Machine-learning estimates for materials that may not exist (not first-principles results):

ML-DFT-r2SCAN predicts that LaPdTeO (space group P2_1/c) (at a temperature of 300 K) has a κL (isotopically pure) of 1.6 W/m·K. ML-DFT-r2SCAN gives BiFeSc2O6 (space group R3) a Tr(κL)/3 of the isotopically pure material at 300 K (BTE, r2SCAN functional) of 4 W/m·K. ML-DFT-r2SCAN predicts that SrCu2O3 (space group Cmmm) (at a temperature of 300 K) has a κL (isotopically pure) of 8 W/m·K. ML-DFT-r2SCAN gives Ba8Mn3Cd4Te3Se12 (space group P2_1/c) a Tr(κL)/3 of the isotopically pure material at 300 K (BTE, r2SCAN functional) of 0.9 W/m·K. ML-DFT-r2SCAN gives K3Mn2H2F5 (space group Immm) (at a temperature of 300 K) a κL (isotopically pure) of 2.0 W/m·K. ML-DFT-r2SCAN predicts that ordered Ba0.5Sr0.5Mg2Sb2 (space group C2/c) (temperature: 300) has a Tr(κL)/3 of the isotopically pure material at 300 K (BTE, r2SCAN functional) of 2.0 W/m·K. ML-r²SCAN+rVV10 predicts that CaAl4Sb4S (space group I-4) (temperature: 300) has a Tr(κL)/3 of the isotopically pure material at 300 K (BTE, r2SCAN functional) of 3 W/m·K. ML-r²SCAN+rVV10 predicts that CdZn2As2 (space group P4_2/nmc) (temperature: 300) has a Tr(κL)/3 of the isotopically pure material at 300 K (BTE, r2SCAN functional) of 1.1 W/m·K. ML-DFT-r2SCAN predicts that Ti3Al2In4N10 (space group P-1) (at a temperature of 300 K) has a κL (isotopically pure) of 14 W/m·K. ML-r²SCAN+rVV10 predicts that Cs2In2BiI4F (space group P1) (at 300 K) has a κL (isotopically pure) of 0.29 W/m·K. ML-DFT-r2SCAN predicts that ScGa3O6 (space group C2/m) has a Tr(κL)/3 of the isotopically pure material at 300 K (BTE, r2SCAN functional) of 16 W/m·K. ML-DFT-r2SCAN predicts that Ca2CoAs2 (space group Cmc2_1) (at a temperature of 300 K) has a κL (isotopically pure) of 3.2 W/m·K. ML-DFT-r2SCAN gives ScAlSiO5 (space group Pnma) (at a temperature of 300 K) a κL (isotopically pure) of 11 W/m·K. ML-DFT-r2SCAN predicts that AlTa3O6 (space group P6322) (temperature: 300) has a Tr(κL)/3 of the isotopically pure material at 300 K (BTE, r2SCAN functional) of 28 W/m·K. ML-DFT-r2SCAN gives LiInO2 (lithium indium oxide) (space group R-3m) (at a temperature of 300 K) a κL (isotopically pure) of 4 W/m·K. ML-DFT-r2SCAN predicts that RbNdW2O8 (space group C2/c) (temperature: 300) has a Tr(κL)/3 of the isotopically pure material at 300 K (BTE, r2SCAN functional) of 2.9 W/m·K. ML-DFT-r2SCAN predicts that Ra6Cd3SiMo3O20 (space group Cmc2_1) (at a temperature of 300 K) has a κL (isotopically pure) of 0.9 W/m·K. ML-DFT-r2SCAN gives AgGaO2 (space group Pmmm) a Tr(κL)/3 of the isotopically pure material at 300 K (BTE, r2SCAN functional) of 16 W/m·K. ML-DFT-r2SCAN predicts that Si3P4 (space group P-43m) has a Tr(κL)/3 of the isotopically pure material at 300 K (BTE, r2SCAN functional) of 38 W/m·K. ML-r²SCAN+rVV10 predicts that Tl3Ce2USe6 (space group C2/m) (at a temperature of 300 K) has a κL (isotopically pure) of 1.0 W/m·K. ML-r²SCAN+rVV10 predicts that Rb2TeBr6 (rubidium hexabromotellurate) (space group Fm-3m) (at a temperature of 300 K) has a κL (isotopically pure) of 0.4 W/m·K. ML-DFT-r2SCAN gives BaUO4 (space group R-3m) (at 300 K) a κL (isotopically pure) of 6 W/m·K. ML-DFT-r2SCAN gives CaY2HfSe6 (space group Pna2_1) (temperature: 300) a Tr(κL)/3 of the isotopically pure material at 300 K (BTE, r2SCAN functional) of 1.3 W/m·K. ML-r²SCAN+rVV10 gives LaAs2 (lanthanum diarsenide) (space group Cc) a Tr(κL)/3 of the isotopically pure material at 300 K (BTE, r2SCAN functional) of 3 W/m·K.